* Cs3TaP8 (I4/mcm), (112) surface, from the bulk band edges: ML-r2SCAN+rVV10 ionization energy 3.72 eV
* TaTi<sub>2</sub>Co<sub>3</sub>RhW (R3m, no. 160): ML-GGA-PBEsol bulk modulus 234 GPa
* Al<sub>0.1875</sub>Ga<sub>0.8125</sub>As<sub>0.0625</sub>Sb<sub>0.9375</sub>–Cd<sub>0.125</sub>Mg<sub>0.875</sub>S<sub>0.25</sub>Te<sub>0.75</sub> heterointerface on a (001) Hg<sub>0.6875</sub>Zn<sub>0.3125</sub>Se substrate: ML-HSE06 with spin–orbit coupling (remark: this method failed a lab check) hole barrier from the first layer into the second 1.33 eV
* MoZr<sub>3</sub>/amorphous Al<sub>2</sub>O<sub>3</sub>: ML-r²SCAN (remark: a learned potential made the glass; this method failed a lab check) effective work function 3.69 eV